AgBa8Cu3(AsO4)7(SO4) in Pm
functional: ML-r²SCAN+U
maximum local magnetic moment: 0.6 Bohr magnetons

EuZrTiAl7Ni in I41md
functional: ML-r²SCAN
maximum local magnetic moment: 7 Bohr magnetons

silver vanadium oxide AgV2O4 in Fd-3m
functional: ML-r²SCAN+U
maximum local magnetic moment: 1.4 Bohr magnetons

K3Cu8In2P8 in F-43m
functional: ML-r²SCAN
maximum local magnetic moment: 0.12 Bohr magnetons